Approximate values: calculated results with some random noise added.

[approximate r2SCAN+rVV10 with HSE06 band edges] The VBO (film relative to the substrate) for a cubic RuSi(110)/monoclinic MgV2O6(001) heterostructure is 3.17 eV.
Using approximate HSE06, we find that the solute energy within Al0.5Ga0.5As referenced to that within GaAs for C substituting for As at the Al0.5Ga0.5As/GaAs(001) heterointerface (sheet concentration of 1.56×10¹⁴ atoms/cm²) is about -0.09 eV.
System: a hexagonal CdS(10-10)/trigonal CaZn2P2(0001) heterostructure; functional: approximate r2SCAN+rVV10 with HSE06 band edges; CBO (film relative to the substrate): about -0.64 eV.
If approximate HSE06 is used for Si on Hf's site next to Sr on Hf's site in monoclinic HfO2 (P21/c) (remark: the host may rearrange around Si_Hf–Sr_Hf(0)), the resulting metastable acceptor level (0/−1) above E_v is 1.46 eV.
